These calculated values have been blurred a little, so none is exact

* HfZrO4 (space group Pc), F_O-V_O complex, an ordered alloy: approximate HSE06 energy of the +2/+1 transition below the conduction band bottom 1.58 eV